At the ML-r²SCAN level, amorphous Ni68P20Fe12 (remark: a learned potential made the glass; the modulus is about 15% above a fully relaxed glass's) shows a Young's modulus of 121 GPa.
At the ML-r²SCAN level, Fe0.69Co0.16Ti0.15 metallic glass (remark: a learned potential made the glass; the modulus is about 15% above a fully relaxed glass's) shows a Young's modulus of 142 GPa.
According to ML-r²SCAN+rVV10, a-Mg0.6Cu0.12H0.28 (mass density 1.749 g cm⁻³) (remark: a learned potential made the glass) has a Young's modulus of 45.1 GPa.
At the ML-r²SCAN+rVV10 level, a-Zr0.39B0.25Ta0.19Lu0.17O1.885 (remark: a learned potential made the glass) shows a Young's modulus of 104 GPa.
At the ML-r²SCAN+rVV10 level, amorphous Mg57Ir32Al11 oxide (remark: a learned potential made the glass) shows a Young's modulus of 116 GPa.
At the ML-r²SCAN+rVV10 level, a-Zn0.47Ga0.32Sn0.21O1.37 (remark: a learned potential made the glass) shows a Young's modulus of 109 GPa.
At the ML-r²SCAN+rVV10 level, amorphous Sn75Ga19In6 oxide (remark: a learned potential made the glass) shows a Young's modulus of 129 GPa.
At the ML-r²SCAN+rVV10 level, amorphous In60W30Zn10 oxide (remark: a learned potential made the glass) shows a Young's modulus of 80 GPa.
According to ML-r²SCAN+rVV10, a-In0.11Ge0.45S0.44 (remark: a learned potential made the glass) has a Young's modulus of 45.9 GPa.
At the ML-r²SCAN+rVV10 level, a-Ga0.35Hf0.34Zn0.31O1.515 (remark: a learned potential made the glass) shows a Young's modulus of 115 GPa.
At the ML-r²SCAN+rVV10 level, a-In0.53Zn0.35Ga0.12O1.32 (remark: a learned potential made the glass) shows a Young's modulus of 104 GPa.
According to ML-r²SCAN+rVV10, amorphous Al39Si26Hf20Zr15 oxynitride with 9% N (remark: a learned potential made the glass) has a Young's modulus of 130 GPa.
According to ML-r²SCAN+rVV10, a-SiAlOxNy (Si:Al = 83:17, O:N = 78:22) (remark: a learned potential made the glass) has a Young's modulus of 110 GPa.
At the ML-r²SCAN+rVV10 level, a-Zn0.52Sn0.27Mg0.21O1.27 (remark: a learned potential made the glass) shows a Young's modulus of 113 GPa.
According to ML-r²SCAN+rVV10, amorphous Ge16Te77Se7 (remark: a learned potential made the glass) has a Young's modulus of 18.7 GPa.
According to ML-r²SCAN+rVV10, amorphous Sn12Ge9Te70S9 (remark: a learned potential made the glass) has a Young's modulus of 21.6 GPa.
At the ML-r²SCAN level, Co0.8Nb0.08Zr0.04B0.08 metallic glass (remark: a learned potential made the glass; the modulus is about 15% above a fully relaxed glass's) shows a Young's modulus of 156 GPa.
According to ML-r²SCAN, Fe0.57Co0.13Ta0.13B0.17 metallic glass (remark: a learned potential made the glass; the modulus is about 15% above a fully relaxed glass's) has a Young's modulus of 172 GPa.
According to ML-r²SCAN, amorphous Co50Fe19Nb24Ta7 (remark: a learned potential made the glass; the modulus is about 15% above a fully relaxed glass's) has a Young's modulus of 152 GPa.
According to ML-r²SCAN+rVV10, amorphous B54Si40Ba6 oxide (remark: a learned potential made the glass) has a Young's modulus of 37.6 GPa.
At the ML-r²SCAN+rVV10 level, a-Zr0.55Hf0.33Al0.12O1.94 (remark: a learned potential made the glass) shows a Young's modulus of 144 GPa.
At the ML-r²SCAN+rVV10 level, a-Sr0.54Ti0.38Si0.08O1.46 (remark: a learned potential made the glass) shows a Young's modulus of 67 GPa.
According to ML-r²SCAN+rVV10, amorphous Al96O4 at 2.423 g/cm³ (remark: a learned potential made the glass) has a Young's modulus of 105 GPa.
At the ML-r²SCAN+rVV10 level, a-Bi0.24Se0.76 (remark: a learned potential made the glass) shows a Young's modulus of 17.9 GPa.
According to ML-r²SCAN+rVV10, amorphous Ge43Sn6Te51 (remark: a learned potential made the glass) has a Young's modulus of 29.5 GPa.
At the ML-r²SCAN level, Fe0.38Nb0.3Co0.15Si0.17 metallic glass (remark: a learned potential made the glass; the modulus is about 15% above a fully relaxed glass's) shows a Young's modulus of 158 GPa.
At the ML-r²SCAN+rVV10 level, a-BZrAlOxNy (B:Zr:Al = 64:32:4, O:N = 69:31) (remark: a learned potential made the glass) shows a Young's modulus of 97 GPa.
According to ML-r²SCAN+rVV10, amorphous Tm18As14Se68 (remark: a learned potential made the glass) has a Young's modulus of 24.6 GPa.
According to ML-r²SCAN+rVV10, a-Si0.73N0.27 (mass density 2.476 g cm⁻³) (remark: a learned potential made the glass) has a Young's modulus of 144 GPa.
According to ML-r²SCAN+rVV10, amorphous As28Sb40Se32 (remark: a learned potential made the glass) has a Young's modulus of 24.7 GPa.
At the ML-r²SCAN+rVV10 level, amorphous P58As42 oxide (remark: a learned potential made the glass) shows a Young's modulus of 52.4 GPa.
According to ML-r²SCAN, Ti0.8Zr0.11Y0.09 metallic glass (remark: a learned potential made the glass; the modulus is about 15% above a fully relaxed glass's) has a Young's modulus of 72 GPa.